formula; space group; case; theory; remark; result
Cu3Au(111) on Ti2N(110) (anti-rutile structure); -; -; ML-r2SCAN+rVV10; this method failed a lab check; work of separation 3.07 J/m²
amorphous silicon yttrium aluminum oxynitride (Si0.56Y0.35Al0.09O0.985N0.53); -; -; ML-DFT-r2SCAN; a learned potential made the glass; predicted gap with tail states 3.55 eV
(0 0 1)-oriented Rh2Mo surface; P2/m; -; an ML model of the study of adsorption in HSE06 (starting from r2SCAN's structures); -; adsorption energy of OH by HSE06 -0.13 eV
K(110) on V-ended V3Si(111) (A15 structure); -; -; ML-r2SCAN+rVV10; this method failed a lab check; work of separation 1.06 J/m²
amorphous Sb0.42Ge0.31Se0.27; -; -; ML-r2SCAN+rVV10; a learned potential made the glass; formation energy 0.02 eV/atom
largely disordered CdTc/amorphous HfO2 interface; -; -; ML-DFT-r2SCAN; a learned potential made the glass; unrelaxed work of separation 1.16 J/m²
SnIn2Pd2RhSr3; Amm2; -; ML-DFT-r2SCAN; -; shear modulus 24.4 GPa
Al0.5625Ga0.4375As/ZnSe heterostructure, coherently strained to (001)-oriented In0.375Al0.625As; -; -; ML-HSE06 with spin–orbit coupling; this method failed a lab check; hole barrier from the first layer into the second 0.62 eV
CsErCdTe3; Cmcm; Mg on Er's site; ML-DD-RSH-CAM; "further charges may be stable; 4f levels left out"; transition level above valence band (0/-1) 0.35 eV
Ti23ZrZn12O60; Cm; -; ML-DFT-r2SCAN; -; hole mass 4.5 m_e
amorphous La0.8P0.2O1.7 on 4H-SiC; -; -; ML-r2SCAN with hybrid band edges; "a learned potential made the glass; this method failed a lab check"; electron barrier 1.13 eV
amorphous GaO1.09N0.27/single-layer WS2 interface; -; -; ML-r2SCAN with hybrid band edges; "a learned potential made the glass; this method failed a lab check"; electron barrier -0.26 eV
YB12–ZnS(110) interface; -; -; ML-DFT-r2SCAN; -; interface energy 1.57 J/m²
NbLa2GeS5; P-6m2; -; ML-DFT-HSE06; -; predicted band gap 0.00 eV
amorphous Hf0.42Ta0.39Al0.19Ox; -; -; ML-r2SCAN+rVV10; a learned potential made the glass; formation energy -3.34 eV/atom
Zn(SeO4)2; P-1; -; ML-r2SCAN+U+rVV10; -; hole mass 8.1 m_e